A fitted model's guesses for materials that may not exist (not first-principles results)

When a pair of Ni_Rh and Rh_Ni antisite defects in NiRhScSi2 (I-4m2) (charge: 0) is calculated with ML-r2SCAN, the energy required to interchange two atoms on nearby lattice sites is -0.05 eV.
We ran ML-r2SCAN on an isolated Mg solute atom in alpha-Al and found that its heat of solution with respect to the pure elemental solute is 0.29 eV.
We ran ML-HSE06 on C11H11NO4S (P-1) and found that its estimated band gap is 3.79 eV.
We ran ML-r2SCAN on crystalline V3MoN4 on an a-Al2O3 substrate, interfacial oxygen 4.5 nm⁻² (remark: a learned potential made the glass) and found that its ideal work of separation with unrelaxed surfaces is 2.89 J/m^2.
When an O self-interstitial (O_i) in K2C2O4·H2O (C2/c) is calculated with ML-r2SCAN with HSE06 band edges (remark: further charges may be stable), the donor level (+/0) above Ev is 1.11 eV.
When Sb substituting for Te (SbTe) in β-TeO3 is calculated with ML-r2SCAN with HSE06 band edges (remark: further charges may be stable), the acceptor level (0/-) above Ev is 1.08 eV.
When a Zn2OSe(112) slab (I-42d) (from the bulk band edges) is calculated with ML-r2SCAN, the VBM depth below vacuum is 5.91 eV.
When the interface between Ir2P and 4H-SiC(000-1) is calculated with ML-r2SCAN, the interfacial energy is 1.04 J/m^2.
We ran ML-r2SCAN on Sr3BaO4 (P31c) and found that its estimated band gap is 2.99 eV.
When an isolated Sb solute atom in Sn (I4_1/amd) is calculated with ML-r2SCAN, the heat of solution with respect to the pure elemental solute is 0.15 eV.
When Ga2CdSiAs4 (I-42m) is calculated with ML-r2SCAN, the conduction-band effective mass is 0.072 mₑ.
We ran an ML model of the study of adsorption in HSE06+D4 (starting from r2SCAN+rVV10's structures) on an AgCr3ScY2S14(112) slab (Pnma) and found that its ΔE_O* (HSE06+D4) is 0.52 eV.
When NbScF7 (P2_1) is calculated with ML-r2SCAN+rVV10, the conduction-band effective mass is 6.8 mₑ.
When a vacant Ga site (VGa) in GaAlN2 (Pmc2_1) is calculated with ML-HSE06 (remark: further charges may be stable), the donor level (+/0) above Ev is 1.40 eV.
When a TcSr4O6(01-18) slab (R-3c) is calculated with ML-PBEsol, the surface energy γ is 0.95 J/m^2.
We ran ML-HSE06 + spin-orbit coupling on the In0.625Al0.0625Ga0.3125As/Zn0.3125Cd0.6875S heterojunction (substrate: InAs(001)) (remark: this method failed a lab check) and found that its valence band offset of In0.625Al0.0625Ga0.3125As with respect to Zn0.3125Cd0.6875S is 1.10 eV.
We ran ML-r2SCAN+rVV10 with HSE06 band edges on a FeAl6(111) contact to HgF2(100), fit 4 (remark: this method failed a lab check) and found that its n-type barrier height is -0.10 eV.
We ran ML-r2SCAN+rVV10 on GaLa4NaS8 (I-4) and found that its conduction-band effective mass is 0.92 mₑ.
When the (010) surface of MgGa6SiAs8 (Pmn21) is calculated with ML-r2SCAN, the VBM depth below vacuum is 5.05 eV.
We ran ML-r2SCAN+rVV10 on amorphous Si0.86Bi0.09Hf0.05O1.96 (remark: a learned potential made the glass) and found that its Young's modulus is 62 GPa.
We ran ML-r2SCANh on LiGaS2 (R3m) and found that its ΔEf is -1.10 eV per atom.
When GaFeGe2 (P2_1/m) is calculated with ML-r2SCAN, the ΔEf is 0.09 eV per atom.
We ran ML-r2SCAN with HSE06 band edges on O substituting for N (ON) in SnMgN2 (Pna2_1) (remark: further charges may be stable) and found that its donor level (+/0) above Ev is 2.29 eV.
We ran ML-r2SCAN+rVV10 on a BaTiF6(01-12)/HgCdTe2(001) [zincblende (100)] junction (remark: this method failed a lab check) and found that its work of separation W_sep is 0.20 J/m^2.
We ran ML-r2SCAN on the (001) surface of La2SnTe (C2/c) and found that its workfunction is 3.55 eV.
We ran ML-r2SCAN+rVV10 with HSE06 band edges on a FeNi3(100) contact to ferroelectric orthorhombic ZrO2(100) (remark: this method failed a lab check) and found that its n-type barrier height is 1.40 eV.
When Sr6ZrAg2AsRu (Pmmn) is calculated with ML-r2SCAN, the shear modulus G is 15.1 GPa.
When a BiSe(100) slab (Fm-3m) is calculated with an ML model of the study of adsorption in HSE06+D4 (starting from r2SCAN's structures), the ΔE_H* (HSE06+D4) is 0.23 eV.
When largely disordered Si3La on an a-Al2O3 substrate, interfacial oxygen 4.5 nm⁻² is calculated with ML-r2SCAN (remark: a learned potential made the glass), the ideal work of separation with unrelaxed surfaces is 2.36 J/m^2.
When Mg12In4As7P5 (P42/nmc) is calculated with ML-r2SCAN, the direction-averaged coefficient of linear thermal expansion (CLTE) at 300 K is 9.1 ppm/°C.
When V3Sc on an a-SiO2 substrate is calculated with ML-r2SCAN (remark: a learned potential made the glass), the ideal work of separation with unrelaxed surfaces is 3.10 J/m^2.
We ran ML-r2SCAN+rVV10 on amorphous Al0.64Nb0.36O1.86 (remark: a learned potential made the glass) and found that its energy of formation ΔEf is -3.05 eV per atom.